ML estimates for materials that may not exist.

Calculations on Y6BiAs3S2 (C2/m) with ML-r2SCAN meta-GGA yield a ρ × λ (worst axis) of 26.7 ×10⁻¹⁶ Ω m².

With ML-r2SCAN meta-GGA, we obtain for intermetallic Ga4CuSc3 (Pmmn) a maximum atomic magnetic moment μ_max of 0.189 Bohr magnetons.

Calculations on CaLa2S4 (calcium lanthanum sulfide) (I-42d) (T/K = 300) with ML-r²SCAN+rVV10 yield a phonon thermal conductivity κph in grains of size 100 nm of 1.40 W/mK.

Calculations on Cu2Pa2RbKS8 (P-1) with ML-r2SCAN meta-GGA yield an energy difference from the first conduction band to the next with the same spin of 0.01 eV.

Calculations on a neutral missing scandium atom (VSc) in intermetallic MgSc5In3Ag3 (P-3) (Sc-rich) with ML-r2SCAN meta-GGA yield a defect formation energy (no ionic relaxation) of 1.79 eV.

With ML-r²SCAN shifted to the HSE06 gap, we obtain for GaGeSbO6 (P42nm) a real part of the refractive index at 589 nm with the electric field perpendicular to c of 1.94.

Calculations on DyInTe2 (dysprosium indium telluride) (R-3m) with ML-r²SCAN+rVV10 yield a hyperbolic bandwidth of 0.000 eV.

Calculations on FeIn2GaO6 (iron indium gallium oxide) (R3) with ML-r²SCAN shifted to the HSE06 gap yield a photon energy hν at the 1 per micron onset of direct absorption of 3.75 eV.